Values estimated by a neural network for real and hypothetical materials (not simulated directly)

When Mg3In2As6S14 (C2/c) is calculated with ML-r2SCAN+rVV10, the effective mass of a hole (m*h) is 1.99 m₀.
When Hg3S2Cl2 (C2/c) is calculated with ML-r2SCAN+rVV10, the effective mass of a hole (m*h) is 2.02 m₀.
We ran ML-r2SCAN+rVV10 on RbAgHgTe2 (I-4m2) and found that its effective mass of a hole (m*h) is 0.55 m₀.
When K2NaGa2AgCl12 (Pc) is calculated with ML-r2SCAN+U+rVV10, the effective mass of a hole (m*h) is 11.5 m₀.
We ran ML-r2SCAN+rVV10, averaged at 300 K on PbGd2F8 (C2/m) and found that its average effective mass of holes is 5.9 m₀.
We ran ML-HSE06 with spin-orbit coupling where it matters, averaged at 300 K, over all directions on Mg3Cd2Se5 (I-4m2) and found that its average effective mass of holes with the HSE06 hybrid functional is 1.02 m₀.
We ran ML-DFT-r2SCAN on Sr2SbPO4 (P-1) and found that its effective mass of a hole (m*h) is 1.18 m₀.
When Sc2Ag2Ti3O10 (I4/mmm) is calculated with ML-DFT-r2SCAN, the effective mass of a hole (m*h) is 3.4 m₀.
We ran ML-r2SCAN+rVV10 on Rb3AcCe2MnS7 (I-4) and found that its effective mass of a hole (m*h) is 46 m₀.
When C5H4NBr3 (C2/m) is calculated with ML-r2SCAN+rVV10, the effective mass of a hole (m*h) is 4.0 m₀.
When AgHfON (P4/mmm) is calculated with ML-DFT-r2SCAN, the effective mass of a hole (m*h) is 0.50 m₀.
When AgNbF6 (C2/m) is calculated with ML-DFT-r2SCAN, the effective mass of a hole (m*h) is 4.4 m₀.
When NiMn3O8·4H2O (P-1) is calculated with ML-r2SCAN+rVV10, the effective mass of a hole (m*h) is 8.0 m₀.
We ran ML-DFT-r2SCAN on ZnCd3Pb4O12 (Fm-3m) and found that its effective mass of a hole (m*h) is 3.3 m₀.
We ran ML-HSE06 with spin-orbit coupling where it matters, averaged at 300 K, over all directions on Li2CdSn2I2Cl8 (P-1) (carriers: holes) and found that its average effective mass of holes with the HSE06 hybrid functional is 1.86 m₀.
When YMgAuO3 (P3m1) is calculated with ML-DFT-r2SCAN, the effective mass of a hole (m*h) is 1.41 m₀.